Values estimated by a neural network for real and hypothetical materials:

Task: estimate the ML-HSE06 result for Sb59Se35Si6 glass (remark: a learned potential made the glass).
Answer: estimated band gap (tail states excluded) 1.39 eV

Task: estimate the ML-r2SCAN result for amorphous Si55La39Mg6 oxide (remark: a learned potential made the glass).
Answer: estimated bandgap with tail states 4.55 eV